Learned estimates of DFT results for known or invented materials (not first-principles results)

[ML-r²SCAN+rVV10 with HSE06 band edges] LiI(110) (Fm-3m) deposited on Si(111) (Fd-3m): conduction band step from Si to LiI = 1.57 eV
[ML-r²SCAN+rVV10 with HSE06 band edges] SrGeTeO6(11-20) (P312) deposited on 4H SiC(0001)A, coincidence cell 3: conduction band step from SiC to SrGeTeO6 = -0.49 eV
[ML-r²SCAN+rVV10 with HSE06 band edges] Ba2SnO4(001) (I4/mmm) deposited on AlN(11-20) (P63mc): conduction band step from AlN to Ba2SnO4 = -2.48 eV
[ML-r²SCAN+rVV10 with HSE06 band edges] MgSiN2(010) (Pna21) deposited on BeO(10-10) (P63mc): conduction band step from BeO to MgSiN2 = -2.17 eV
[ML-r²SCAN+rVV10 with HSE06 band edges] I4/mmm KAgO(110) on Fm-3m KCl(110): conduction band step from KCl to KAgO = -1.46 eV
[ML-r²SCAN+rVV10 with HSE06 band edges] HfS2(0001) (P-3m1) deposited on LaAlO3(0001) (R-3c): conduction band step from LaAlO3 to HfS2 = -2.90 eV
[ML-r²SCAN+rVV10 with HSE06 band edges] CdTe(100) (F-43m) deposited on AlInAs2(112) (P-4m2) [zincblende (110)]: conduction band step from AlInAs2 to CdTe = -0.29 eV
[ML-r²SCAN+rVV10 with HSE06 band edges] BeP2(110) (C2/c) deposited on ScAlN2(100) (Pmc21) [wurtzite (11-20)]: conduction band step from ScAlN2 to BeP2 = -1.07 eV